Surrogate-model predictions

ML-r²SCAN+rVV10 run on Ba(110) on an Y-terminated YB2(0001) substrate (remark: this method has passed no lab check, and failed one on pairs that react) finished: work of separation W_sep = 1.14 J m⁻²
ML-r²SCAN+rVV10 run on MoC(10-11) (P-6m2) grown on HfB2(10-11) (P6/mmm) finished: work of separation W_sep = 3.68 J m⁻²
ML-r²SCAN+rVV10 run on NiMnSb(100) (F-43m) grown on MgAl2O4(100) (Fd-3m) (remark: this method failed a lab check: work of separation) finished: work of separation W_sep = 2.25 J m⁻²
ML-r²SCAN+rVV10 run on ZrAl3(001) (I4/mmm) grown on SrTl(110) (Pm-3m) finished: work of separation W_sep = 1.68 J m⁻²
ML-r²SCAN+rVV10 run on Fd-3m ZnAl2O4(110) on Fm-3m MgO(100) finished: work of separation W_sep = 1.09 J m⁻²
ML-r²SCAN+rVV10 run on P63/mmc Lu(10-11) on P42/mmc PtS(100) (remark: this method failed a lab check: work of separation) finished: work of separation W_sep = 4.43 J m⁻²
ML-r²SCAN+rVV10 run on MnAs(10-10) (P63/mmc) grown on SrTiO3(100) (Pm-3m) (remark: this method failed a lab check: work of separation) finished: work of separation W_sep = 0.67 J m⁻²
ML-r²SCAN+rVV10 run on ZnGa2S4(100) (I-4) grown on HfGeO4(001) (I41/a) finished: work of separation W_sep = 0.33 J m⁻²